Calculated results with some random noise added

Compound & Space group & System & Theory & Remark & Result \\
\hline
monoclinic hafnium dioxide & - & defect pair of a Nb atom occupying a Hf lattice site and F at an interstitial site & approximate HSE & Nb_Hf–F_i can rearrange into a lower defect & (+/0) donor level above the valence band 0.94 eV \\
h-boron nitride & - & defect pair of an Al atom occupying a B lattice site and a B-on-N antisite & approximate HSE & B_N(+1) may not be converged & complex binding energy (Al_B[0] + B_N[+] + h⁺ -> (Al_B-B_N)[2+], energy released on pairing) 2.88 eV \\
α-gallium(III) nitride & - & defect pair of a Ca atom occupying a Ga lattice site and the N vacancy & approximate HSE & - & (+/0) donor level above the valence band 0.68 eV \\
monoclinic gallia & - & defect pair of a Si atom occupying a Ga lattice site and an O interstitial & approximate HSE & - & complex binding energy (Si_Ga[+] + O_i[2-] -> (Si_Ga-O_i)[-], energy released on pairing) 1.52 eV \\
indium gallium zinc oxide (InGaZnO4) & P2/m & defect pair of a N atom occupying an O lattice site and H at an interstitial site, compositionally ordered alloy & approximate HSE & N_O–H_i(+5) may not be converged & (5+/0) transition level below the conduction band 2.21 eV \\
bixbyite yttrium(III) oxide & - & S hopping between interstitial positions, q=-2 & approximate r²SCAN & In r2SCAN a form with the displaced host atom further from the guest, or the host further rearranged, lies up to 1.1 eV below the lowest compact form & energy barrier for three-dimensional migration 1.49 eV \\
tetragonal SrTiO3 & I4/mcm & La on Sr's site next to a vacancy of O & approximate HSE & sensitive to the host's soft mode; the perfect host can distort, which the reference lacks & complex binding energy (La_Sr[+] + V_O[2+] -> (La_Sr-V_O)[3+], energy released on pairing) -0.37 eV \\
hexagonal lanthanum(III) oxide & - & Mg hopping between interstitial positions, q=+2 & approximate r²SCAN & The lowest form's or the saddle's largest moves, in the smaller cell and then in HSE06, add up to over 0.8 Å, so HSE06's value is less sure & migration barrier within the (0 0 1) plane 0.97 eV \\